Machine-learning estimates for materials that may not exist (not simulated directly):

ML-r2SCAN gives the (0001) facet of nickel manganese oxide (NiMn$_2$O$_6$) (P$\bar{3}$1m) a surface energy of 0.8 J/m2.